Task: estimate the ML-r2SCAN with hybrid band edges result for amorphous Hf0.9Si0.1O2 on GaN (remark: a learned potential made the glass; this method failed a lab check).
Answer: CBO (insulator minus the semiconductor) 2.10 eV

Q: What does ML-r2SCAN with hybrid band edges give for amorphous Ba0.5Cu0.5O0.73N0.18/GaN (remark: a learned potential made the glass; this method failed a lab check)?
A: The CBO (insulator minus the semiconductor) is 0.62 eV.

Task: estimate the ML-r2SCAN with hybrid band edges result for amorphous Y0.6Ca0.4O1.3/InAs (remark: a learned potential made the glass; this method failed a lab check).
Answer: CBO (insulator minus the semiconductor) 3.04 eV

Task: estimate the ML-r2SCAN with hybrid band edges result for amorphous Ge0.8Ta0.2O2.1/SiGe3 (remark: a learned potential made the glass; this method failed a lab check).
Answer: CBO (insulator minus the semiconductor) 1.33 eV

Q: What does ML-r2SCAN with hybrid band edges give for amorphous Al2Zn2O5 on monolayer WS2 (remark: a learned potential made the glass; this method failed a lab check)?
A: The CBO (insulator minus the semiconductor) is 1.10 eV.

Task: estimate the ML-r2SCAN with hybrid band edges result for amorphous Ga0.6Sn0.4O1.7/Si3Ge (remark: a learned potential made the glass; this method failed a lab check).
Answer: CBO (insulator minus the semiconductor) -0.92 eV

Q: What does ML-r2SCAN with hybrid band edges give for amorphous Dy0.7La0.3O1.5/Ge (remark: a learned potential made the glass; this method failed a lab check; 4f levels left out)?
A: The CBO (insulator minus the semiconductor) is 2.56 eV.

Task: estimate the ML-r2SCAN with hybrid band edges result for amorphous Zr0.7La0.3O1.85/GaN (remark: a learned potential made the glass; this method failed a lab check).
Answer: CBO (insulator minus the semiconductor) 1.54 eV